# Predictions of a model fitted to DFT (not first-principles results)

When monoclinic Al<sub>9</sub>TlH<sub>2</sub>Cl<sub>8</sub>O<sub>11</sub> [Cc] is calculated with ML-r2SCAN+rVV10, the E<sub>f</sub> is -2.59 eV per atom.
We ran ML-DFT (r2SCAN) on Ca2Pt6Mg3 [P-62m] and found that its plasma energy is 3.54 eV.
When monoclinic NbSe<sub>4</sub> [C2/c] is calculated with ML-r2SCAN+rVV10, the E<sub>f</sub> is -0.55 eV per atom.
When monoclinic CuVTe<sub>2</sub> [P2<sub>1</sub>/m] is calculated with ML-r2SCAN+rVV10, the plasma energy is 1.15 eV.
We ran ML-r2SCAN+U on the (001) surface of BaW3O10 [P21/c] and found that its surface energy γ is 0.43 J m⁻².
We ran ML-r2SCAN+rVV10 on tetragonal GaSi<sub>2</sub>Bi (110) [I-42d] and found that its surface energy γ is 0.80 J m⁻².
When monoclinic Ca<sub>2</sub>YSbO<sub>6</sub> [C2] is calculated with ML-r2SCAN+U and HSE06, the electronic part of the relative permittivity (ε<sub>el</sub>) is 3.39.
We ran ML-hybrid DFT (HSE06) on CdBrCl2 [P-1] and found that its predicted VBM–CBM gap is 2.96 eV.
We ran ML-DFT (r2SCAN) on orthorhombic Sm<sub>3</sub>ThP<sub>4</sub> (201) [Cmmm] and found that its work function φ is 3.26 eV.
We ran ML-r2SCAN on a learned potential's paths on Mn vacancy (V<sub>Mn</sub>) diffusion in orthorhombic AlTiMn<sub>2</sub>Rh [Amm2] (path: the easiest) and found that its E<sub>m</sub> is 0.90 eV.
When Li on As's site in LiSrAsS3 [P21/c] is calculated with ML-r2SCAN with HSE06 band edges (remark: further charges may be stable), the trap level E<sub>t</sub> − E<sub>v</sub> (+1/0) is 0.68 eV.
We ran ML-r2SCAN with HSE06 band edges on interstitial H in InWN3 [P21/m] (remark: further charges may be stable) and found that its trap level E<sub>t</sub> − E<sub>v</sub> (+1/0) is 2.12 eV.
When the interface between Ir (111) and CaSnO<sub>3</sub> (001) (orthorhombic perovskite type) is calculated with ML-r2SCAN+rVV10 with HSE06 band edges, the Φ<sub>Bn</sub> is 1.19 eV.
We ran ML-DFT (r2SCAN) on rhombohedral Sr<sub>4</sub>BeCd<sub>3</sub>C<sub>4</sub> [R3m] and found that its plasma energy is 3.45 eV.
When the neutral Bi vacancy in orthorhombic NaBi [P2<sub>1</sub>2<sub>1</sub>2<sub>1</sub>] (Bi-rich growth conditions) is calculated with ML-r2SCAN+rVV10, the energy of formation is 1.07 eV.
We ran ML-r2SCAN+rVV10 with HSE06 band edges on the WSe<sub>2</sub> monolayer/Fe (110) interface (remark: this method failed a lab check) and found that its Φ<sub>Bn</sub> is 0.79 eV.
When monoclinic Tl<sub>2</sub>Cd<sub>3</sub>Sn<sub>2</sub>Br<sub>12</sub> [C2/m] is calculated with ML-r2SCAN+rVV10, the effective mass of a hole (m*<sub>h</sub>) is 1.62 m₀.
We ran ML-r2SCAN+rVV10 on orthorhombic CaSrMgP<sub>2</sub> (100) [Cmc2<sub>1</sub>] and found that its E<sub>vac</sub> − E<sub>VBM</sub> is 3.96 eV.
We ran ML-hybrid DFT (HSE06) on tetragonal CaGa<sub>2</sub>Pd<sub>2</sub>Au<sub>2</sub> [I4/mmm] and found that its predicted VBM–CBM gap is 0.00 eV.
When a dilute Ti solute in Ru [P63/mmc] is calculated with ML-DFT (r2SCAN), the ΔH<sub>sol</sub> (elemental solute reference) is -1.09 eV.
When Fe7SnRu6Pt9 [Pnma] is calculated with ML-DFT (r2SCAN), the shear modulus μ is 92 GPa.
When Im-3m Na (110) on P4<sub>2</sub>/n Zr<sub>3</sub>Ge (100) is calculated with ML-r2SCAN+rVV10 (remark: this method failed a lab check), the work of interfacial separation is 1.17 J m⁻².
We ran ML-r2SCAN+rVV10 with HSE06 band edges on P63/mmc Pr(0001) on P21/c LaTaO4(100) (remark: this method failed a lab check; 4f levels left out) and found that its Φ<sub>Bn</sub> is 0.28 eV.
When tetragonal Mg<sub>2</sub>VPt<sub>9</sub> (001) [P4/mmm] is calculated with ML-DFT (r2SCAN), the work function φ is 4.70 eV.